Q: What does ML-r²SCAN+rVV10 give for amorphous Se-S-P (20 at.% S and 12 at.% P, balance Se) (remark: a learned potential made the glass)?
A: The E is 11.6 GPa.

Task: estimate the ML-r2SCAN result for gallium(II) iodide (GaI$_2$) in Pnna.
Answer: r2SCAN electronic dielectric constant 4.79

Q: What does an ML model of a dielectric-dependent hybrid+SOC give for PbZr0.25Ti0.75O3/BaSnO3 on YIn0.75Lu0.25O3(001) (remark: this method failed a lab check)?
A: The conduction band offset ΔE$_c$ (positive if lower in the first layer) is -0.49 eV.

Task: estimate the ML-r²SCAN with HSE06 band edges result for Mg on Ga's site in GaAlO3 in C2/m (in the growth that favours it most) (remark: further charges may be stable).
Answer: formation energy (E$_F$ = E$_g$/2) 0.84 eV

Task: estimate the ML-r²SCAN+rVV10 result for K3Li3MgBr8 in R-3m.
Answer: estimated bandgap energy 5.04 eV

Q: What does ML-r²SCAN+rVV10 give for the Ca$_3$H$_4$O (11$\bar{2}$0) surface in P3m1?
A: The γ$_{surf}$ is 0.81 J/m2.

Q: What does ML-r²SCANh give for PbSr$_3$Ti$_4$O$_{12}$ in P321 (remark: without LO-TO splitting)?
A: The ω$_{max}$(Γ) is 820 cm^-1.

Task: estimate the ML-r²SCAN+rVV10 result for Y$_4$Bi$_3$P in Cmmm.
Answer: plasma energy 2.06 eV

Task: estimate the ML-r2SCAN result for a film of Be$_3$W on a-ZrO$_2$ (remark: a learned potential made the glass).
Answer: unrelaxed work of adhesion 3.41 J/m2

Q: What does ML-RPBE give for the Hf$_3$TaN$_4$ (110) surface in Pm$\bar{3}$m?
A: The RPBE adsorption energy of O is -1.81 eV.

Q: What does ML-r²SCAN+D3 give for amorphous Te-Sb-Si-Ge (16 at.% Sb, 16 at.% Si and 5 at.% Ge, balance Te) (remark: a learned potential made the glass)?
A: The estimated gap without tail states is 1.17 eV.

Q: What does ML-PBEsol give for the neutral lanthanum vacancy in La$_2$Ni in Cmcm (μ_La at the La-rich limit)?
A: The defect formation energy is 1.68 eV.

Task: estimate the ML-r2SCAN result for WV in Pm$\bar{3}$m.
Answer: modulus of rigidity 73 GPa

Task: estimate the ML-r2SCAN result for the Co$_4$AlB$_4$ (107) surface in Immm.
Answer: E$_{vac}$ − E$_F$ 4.98 eV

Task: estimate the ML-r2SCAN result for Hf at infinite dilution in iridium (Ir) in Fm$\bar{3}$m.
Answer: dissolution energy from the elemental solute -2.50 eV

Q: What does ML-r²SCAN+rVV10 with HSE06 band edges give for the thallium(0001)/Sr-terminated strontium hafnate (101) interface?
A: The n-type Schottky barrier is 2.74 eV.